Output of a DFT surrogate for possibly hypothetical materials (not simulated directly)

tetragonal La3Sm3Si5Hg8O23 in I-42m / ML-HSE06 (remark: 4f levels left out) / estimated energy band gap 2.3 eV
cubic MnIn3Ba4O12 in Im-3m / ML-HSE06 / estimated energy band gap 0.0 eV
monoclinic ZnBa2B2S6 in C2/m / ML-HSE06 / estimated energy band gap 2.7 eV
rhombohedral TcRb2Br2Cl4 in R32 / ML-HSE06 / estimated energy band gap 3.0 eV
tetragonal SnGa4Sb2Se in I-42m / ML-evGW0 / estimated energy band gap 0.7 eV
rhombohedral TiIn4O8 in R-3m / ML-HSE06 / estimated energy band gap 3.4 eV
orthorhombic GaBiTe3 in Ama2 / ML-HSE06 / estimated energy band gap 1.0 eV
trigonal TlCsGeF6 in P312 / ML-HSE06 / estimated energy band gap 6.2 eV
Pd2RuF8 in C2/m / ML-HSE06 / estimated energy band gap 2.4 eV
Mg5Cu10Hg3Zn2S20 in C2 / ML-HSE06 / estimated energy band gap 0.0 eV
Ba2Yb2MoRuO12 in P1 / ML-HSE06 / estimated energy band gap 1.9 eV
Ag3NbS4 in I-42m / ML-HSE06 / estimated energy band gap 2.0 eV
rhombohedral Mg2CaCl6 in R-3m / ML-HSE06 / estimated energy band gap 6.7 eV
orthorhombic GaGeI in Cmcm / ML-HSE06 / estimated energy band gap 0.7 eV
triclinic SrBaCoV2O8 in P-1 / ML-HSE06 / estimated energy band gap 3.8 eV
Sc8Mo3H2Se6O32 in P-1 / ML-HSE06 / estimated energy band gap 4.3 eV